the tetragonal CuMgTe (1 0 0) surface (#129) was studied in ML-r2SCAN meta-GGA, where its electron work function equals 4.07 eV. the orthorhombic Mo12PtGe3 (0 0 1) surface (#47) was studied in ML-r2SCAN meta-GGA, where its electron work function equals 4.41 eV. the trigonal BiGd3Ir2 (01-11) surface (#164) was studied in ML-r2SCAN+rVV10, where its electron work function equals 3.40 eV. Within ML-r2SCAN meta-GGA, the orthorhombic Sc2Ge3 (1 1 0) surface (#71) is found to have an electron work function of 4.24 eV. Within ML-r2SCAN meta-GGA, the orthorhombic TiAg4Ru2 (2 0 1) surface (#65) is found to have an electron work function of 4.48 eV. The (331) surface of K2Si (Fm-3m) was studied in ML-r2SCAN meta-GGA, where its electron work function equals 1.99 eV. the orthorhombic YRu4Si2 (0 1 0) surface (#62) was studied in ML-r2SCAN meta-GGA, where its electron work function equals 4.04 eV. the monoclinic Li6Zr12Al4N9 (1 0 0) surface (#12) was studied in ML-r2SCAN meta-GGA, where its electron work function equals 3.04 eV. Within ML-r2SCAN meta-GGA, the cubic Y2MnSi6 (1 1 1) surface (#225) is found to have an electron work function of 4.24 eV. The (110) surface of Zr5ScCuPd (Cmmm) was studied in ML-r2SCAN meta-GGA, where its electron work function equals 3.47 eV. Within ML-r2SCAN meta-GGA, the orthorhombic NbIr2 (1 3 1) surface (#65) is found to have an electron work function of 4.92 eV. the trigonal Mg4HfIn7 (0001) surface (#164) was studied in ML-r2SCAN meta-GGA, where its electron work function equals 3.91 eV. The (11-1) surface of BCoGe2 (P21) was studied in ML-r2SCAN meta-GGA, where its electron work function equals 4.70 eV. The (111) surface of WMoOs (Cmcm) was studied in ML-r2SCAN meta-GGA, where its electron work function equals 4.56 eV. The (0001) surface of TiMoAs2 (P6122) was studied in ML-r2SCAN meta-GGA, where its electron work function equals 4.47 eV. Within ML-r2SCAN meta-GGA, the orthorhombic CoPd3Cu4 (0 1 0) surface (#71) is found to have an electron work function of 4.77 eV. Within ML-r2SCAN+rVV10, the triclinic SmLu4Tl2SbTe3 (-1 2 1) surface (#2) is found to have an electron work function of 3.59 eV. Within ML-r2SCAN meta-GGA, the orthorhombic ScRh3Ti2 (1 0 0) surface (#65) is found to have an electron work function of 4.07 eV. Within ML-r2SCAN meta-GGA, the orthorhombic CaMg2Ag (1 0 0) surface (#63) is found to have an electron work function of 3.24 eV. the tetragonal FeCoAu2 (0 0 1) surface (#129) was studied in ML-r2SCAN meta-GGA, where its electron work function equals 4.80 eV. Within ML-r2SCAN meta-GGA, the tetragonal Ca2FePdN (0 0 1) surface (#123) is found to have an electron work function of 2.73 eV. Within ML-r2SCAN+rVV10, the orthorhombic NiRh2Se2 (0 1 0) surface (#72) is found to have an electron work function of 4.85 eV. the orthorhombic LaGa (0 0 1) surface (#63) was studied in ML-r2SCAN meta-GGA, where its electron work function equals 3.08 eV. Within ML-r2SCAN meta-GGA, the tetragonal BaPdSb (1 1 0) surface (#109) is found to have an electron work function of 3.43 eV. Within ML-r2SCAN+rVV10, the (211) surface of Ca2InGa (P4/mmm) is found to have an electron work function of 3.18 eV. the cubic TaRhIrCu (1 0 0) surface (#216) was studied in ML-r2SCAN meta-GGA, where its electron work function equals 4.24 eV. Within ML-r2SCAN meta-GGA, the orthorhombic SrIr4Ag (0 1 0) surface (#65) is found to have an electron work function of 2.84 eV. Within ML-r2SCAN meta-GGA, the monoclinic Ag3P2O7 (0 1 0) surface (#14) is found to have an electron work function of 6.52 eV. the tetragonal La2Zn7Ge (1 0 1) surface (#115) was studied in ML-r2SCAN meta-GGA, where its electron work function equals 3.61 eV. Within ML-r2SCAN meta-GGA, the orthorhombic ThRhGe2 (1 0 3) surface (#71) is found to have an electron work function of 3.85 eV. The (041) surface of Zr3Te (Cmcm) was studied in ML-r2SCAN+rVV10, where its electron work function equals 3.71 eV. Within ML-r2SCAN meta-GGA, the tetragonal CrCoPd2 (2 1 2) surface (#123) is found to have an electron work function of 4.40 eV.